A fitted model's guesses (not first-principles results):

a-Ga15Ge19Si14Te52 (at.%) by ML-r2SCAN meta-GGA (remark: a learned potential made the glass) => static dielectric constant 17
ScB2 on InP(110) by ML-r2SCAN with HSE06 band edges (remark: this method failed a lab check) => electron barrier 0.3 eV
Rb2BaAu4 (#122) by ML-r2SCAN meta-GGA => hole mass 1.1 m_e
Cs3Y(PO4)2 (#4), thulium-on-yttrium substitution (TmY), in the growth that favours it most by ML-r2SCAN with HSE06 band edges (remark: further charges may be stable) => formation energy with Fermi level in mid gap -0.1 eV
Pna21 CdP2(100) on Fm-3m MgS(100), fit 2 by ML-r2SCAN+rVV10 (remark: this method failed a lab check) => work of separation 0.4 J/m²
Hg0.375Mg0.625Se/GaSb on InP(001) by ML-HSE06+SOC (remark: this method failed a lab check) => hole barrier from the first layer into the second -1.7 eV
Ca2Rh4GeSi3 (P-4m2) by ML-r2SCAN meta-GGA => plasma frequency 4.2 eV
NbCuSbSe5 (#36) by ML-r2SCAN+rVV10 => plasma frequency 1.7 eV
ScAl3Ga4O12 (#148) by ML-r2SCAN meta-GGA => estimated band gap 5.1 eV
CdBaS2 (P1) by ML-r2SCAN meta-GGA => electronic permittivity by r2SCAN 5.1
Cs3AuI2(1 0 1) surface (#38) by ML-r2SCAN+rVV10 => surface energy 0.2 J/m2
a-Si0.48Ge0.35La0.17O1.54N0.25 by ML-r2SCAN+rVV10 (remark: a learned potential made the glass) => formation energy -2.4 eV/atom
Sc3Cr(NbO4)4 (#1) by ML-r2SCAN+U => estimated band gap 2.7 eV
amorphous Zr67Si18Ta15 oxide by ML-r2SCAN+rVV10 (remark: a learned potential made the glass) => density 5.4 g/cm³
a-(La2O3)0.37(SrO)0.507(SiO2)0.123 by an ML model of a learned potential => density 5.1 g/cm³
BiSbTe3 (#10), tin-on-bismuth substitution (SnBi) by ML-HSE06 hybrid DFT (remark: further charges may be stable) => transition level above valence band (0/-1) 0.0 eV